Predictions of a model fitted to DFT for materials that may not exist (not simulated directly)

Calculations on MgWInSi (space group P6_3mc) with ML-r²SCAN yield a shear modulus of 56 GPa.
Calculations on Rb2Pt3S4 (space group Fmmm) with ML-r²SCAN yield a shear modulus of 10.6 GPa.
With ML-r2SCAN+rVV10, we obtain for TlAlSiO4 (space group R3c) a shear modulus of 28.2 GPa.
Calculations on K8ScIrS5 (space group Cmm2) with ML-r2SCAN+rVV10 yield a shear modulus of 10.6 GPa.
With ML-r2SCAN+rVV10, we obtain for GaTi2VO8 (space group Cmce) a shear modulus of 98 GPa.
Calculations on LaAg3OBr4 (space group P4/nmm) with ML-r²SCAN yield a shear modulus of 13.1 GPa.
Calculations on Ge5Al2Si (space group Pbam) with ML-r²SCAN yield a shear modulus of 46.0 GPa.
With ML-r²SCAN, we obtain for Ir2RhW (space group C2/m) a shear modulus of 194 GPa.